Rough figures, taken from calculations and perturbed at random.

The electron barrier from the lower sheet into the upper obtained with approximate r²SCAN+rVV10 with HSE06 band edges for a vertical W0.75Mo0.25Se2/ZrSe2 heterostructure of monolayers is 1.12 eV.
When a vertical PbI2/PtSeTe heterostructure of monolayers is treated with approximate r²SCAN+rVV10 with HSE06 band edges, the electron barrier from the lower sheet into the upper is -0.39 eV.
The approximate r²SCAN+rVV10 with HSE06 band edges electron barrier from the lower sheet into the upper for a vertical WTe2/WSi2N4 heterostructure of monolayers is -0.44 eV.
For the electron barrier from the lower sheet into the upper of GeBi2Te4 on SnS, approximate r²SCAN+rVV10 with HSE06 band edges yields -1.66 eV.
For a system consisting of a vertical LaOCl/HgI2 heterostructure of monolayers, the approximate r²SCAN+rVV10 with HSE06 band edges electron barrier from the lower sheet into the upper is about 1.5 eV.
For ScOBr on MgBr2, the electron barrier from the lower sheet into the upper at the approximate r²SCAN+rVV10 with HSE06 band edges level of theory is about -1.4 eV.
The approximate r²SCAN+rVV10 with HSE06 band edges value of the electron barrier from the lower sheet into the upper for a vertical ScOBr/MoSe2 heterostructure of monolayers is about 0.5 eV.
Approximate r²SCAN+rVV10 with HSE06 band edges puts the electron barrier from the lower sheet into the upper for a vertical SnS/ZrNBr heterostructure of monolayers at about 1.5 eV.
The value we adopt for the approximate r²SCAN+rVV10 with HSE06 band edges electron barrier from the lower sheet into the upper of In2Se3-oct on GeSe (remark: unreliable, as it has next to no gap) is -1.6 eV.
When a vertical HfSSe/Sb2Te3 heterostructure of monolayers is treated with approximate r²SCAN+rVV10 with HSE06 band edges, the electron barrier from the lower sheet into the upper is about -0.24 eV.
In the case of a vertical HfSeS/W0.25Mo0.75S2 heterostructure of monolayers, the electron barrier from the lower sheet into the upper from approximate r²SCAN+rVV10 with HSE06 band edges is -0.1 eV.
The predicted electron barrier from the lower sheet into the upper for LaOBr on GeI2, using approximate r²SCAN+rVV10 with HSE06 band edges, is about 1.52 eV.
If you need the electron barrier from the lower sheet into the upper for a vertical WS2/ZnPS3 heterostructure of monolayers, approximate r²SCAN+rVV10 with HSE06 band edges gives about -0.7 eV.
